Estimates, from a fitted model

ML-estimated Debye temperature θ_D [kelvins]:
RbPt2Se3 144
VZnMo2O7 478
Pb2Co (space group Fddd) 177
Zr2Ni0.3Fe0.7 246
CuMn3As1.97Sb0.03 292
CeGe4Ir4 269
Re0.27Mo0.73 408
K2Zn3Te4 169
Li2NiTe2O8 (space group Pbca) 485
Sb0.95As0.05 208
ZnPtP14 427
V2MnTeO6 356
Na0.59Pd0.41Te2 156
Ge2Zn2In 232
CdBi 119
DyNi0.518Pt0.222Bi1.76 (space group P4/nmm) 181